Calculated results with some random noise added

compound	case	theory	pair binding energy (B_C¹⁻ + O_i⁰ ⇌ (B_C-O_i)¹⁻, energy released on pairing) [eV]
4H-silicon carbide	B–O complex (B_C–O_i)	approximate HSE06	0.95